# Values estimated by a neural network

We ran ML-r2SCAN on MgLu2F8 (space group C2/m) and found that its ΔEf is -3.92 eV atom⁻¹.

We ran ML-r2SCAN on tetragonal Pd14BiSb (space group I4/mmm) and found that its ΔEf is -0.18 eV atom⁻¹.

When monoclinic Mn2AlPd7 (space group C2/m) is calculated with ML-revTPSS, the ΔEf is -0.33 eV atom⁻¹.

When HfCo2Si2 (space group I4/mmm) is calculated with ML-r2SCAN, the ΔEf is -0.71 eV atom⁻¹.